Approximate values: calculated results with some random noise added.

What does approximate r2SCAN give for the energy at the top of the highest solute-atom jump of V$_{O}$-mediated C$_{O}$ diffusion in corundum alumina (neutral charge state)? 2.86 eV.
Modelling an Al vacancy neighboring As-site Te in zinc-blende aluminum arsenide (remark: v_Al can rearrange into a lower defect) with approximate HSE06, one finds that the binding energy (positive if bound) for Te$_{As}^{•}$ + V$_{Al}$′′′ → (Te$_{As}$-V$_{Al}$)′′ is about 1.63 eV.
With the approximate HSE06+SOC functional, the band offset CBM(Al$_{0.625}$Ga$_{0.375}$As$_{0.375}$P$_{0.625}$) − CBM(GaAs) for GaAs/Al0.625Ga0.375As0.375P0.625 on GaAs(001) works out to about 0.12 eV.
Approximate HSE06 ΔE (substituting for Al in bulk AlAs, relative to the main interface site) for Mn in place of Al or Ga at the interface of AlAs on GaAs(001) (1.56×10¹⁴ per cm²): about 0.08 eV.
In approximate r2SCAN, the bulk-to-interface segregation energy ΔE$_{seg}$ (Al$_{0.25}$Ga$_{0.75}$As bulk reference) associated with Sc in place of Al or Ga at the interface of Al0.25Ga0.75As on GaAs(001) (1.56×10¹⁴ per cm²) is about 0.0 eV.
We report the approximate r2SCAN lowest energy found at a separation of 4.02 Å relative to the nearest-neighbor pair (charge state -2) for O-site N neighboring Hf-site La in HZO (HfZrO$_4$) (Pc, ordered alloy structure) as -0.03 eV.
The table lists the approximate HSE06 binding energy (positive if bound) for p-type limit, E$_F$ = E$_v$ for Al-site Zr neighboring Al-site B in wurtzite aluminum nitride as about -0.51 eV.
For substitutional Mg on the Ga or In site at the In$_{0.25}$Ga$_{0.75}$N/GaN(0001) heterointerface (areal density 2.85 × 10¹⁴ cm⁻²), the approximate r2SCAN bulk-to-interface segregation energy ΔE$_{seg}$ (In$_{0.25}$Ga$_{0.75}$N bulk reference) is about 0.06 eV.
With the approximate r2SCAN functional, the segregation energy at the most favorable site for Ti in the Pt matrix (T = 500 K) works out to about -0.12 eV.
With approximate r2SCAN+rVV10 with HSE06 band edges, the band offset VBM(Ba$_3$Nb$_2$O$_8$) − VBM(ZrO$_2$) for the Ba$_3$Nb$_2$O$_8$(0001) (R$\bar{3}$m)/ZrO$_2$(111) (Fm$\bar{3}$m) interface is -1.32 eV.
Estimated metastable E$_c$ − ε(3+/2+) for an O vacancy neighboring Zn-site Al in wurtzite zinc oxide (approximate HSE06): 0.37 eV.
[approximate r2SCAN (VASP, relaxed)] The ΔSBH for electrons for substitutional P on Si site 4 (1 Ni, 2 Ge and 2 Si neighbors) in plane 2 of the amorphous Ni$_{0.50}$(Si,Ge)0.50/Si$_{0.5}$Ge$_{0.5}$ interface (sample 4) is about -0.1 eV.
This section concerns B for Ge in plane 3 (site 3, with 2 Ge and 2 Si as neighbours) at a contact of amorphous Ti0.50(Si,Ge)0.50 on Si0.5Ge0.5, sample 1, whose ΔE$_{seg}$ (bulk reference) in approximate HSE06 (VASP, unrelaxed) is -0.64 eV.
System: the PtSn(10$\bar{1}$0) (P6$_3$/mmc)/Si$_3$N$_4$(10$\bar{1}$0) (P31c) interface (remark: this method failed a lab check: work of separation); functional: approximate r2SCAN+rVV10; ideal work of separation (W$_{sep}$): 1.49 J m⁻².
The value we adopt for the approximate HSE06 band offset VBM(In$_{0.25}$Ga$_{0.75}$As) − VBM(GaAs) of the In$_{0.25}$Ga$_{0.75}$As-on-GaAs(001) heterointerface is 0.3 eV.
Using approximate r2SCAN, we find that the barrier to migration in the [0 0 1] direction for S$_{i}$ diffusion in polar orthorhombic hafnium oxide (2- charge state) is about 1.22 eV.
With exchange and correlation described by approximate r2SCAN, the E(Si site, 5th atomic layer of Si) − E(main interface site) for N_Ge or N_Si at the Ge/Si(110) interface (areal density 1.59 × 10¹⁴ cm⁻²) (remark: another sort of site lies lower) is about 0.16 eV.
